* Te3SeO8(001) on GaAs(110): ML-r2SCAN+rVV10 with HSE06 band edges valence band offset ΔEv (positive if lower in GaAs) -2.51 eV
* F-43m GaSb(100) on Pm-3m SrTiO3(100): ML-r2SCAN+rVV10 with HSE06 band edges valence band offset ΔEv (positive if lower in SrTiO3) 3.29 eV
* AlF3(10-14) on BaHI(001): ML-r2SCAN+rVV10 with HSE06 band edges valence band offset ΔEv (positive if lower in BaHI) -6.45 eV
* R-3m RbErO2(0001) on I4/mmm Ba2ZnN2(110), fit 3: ML-r2SCAN+rVV10 with HSE06 band edges (remark: 4f levels left out) valence band offset ΔEv (positive if lower in Ba2ZnN2) 0.36 eV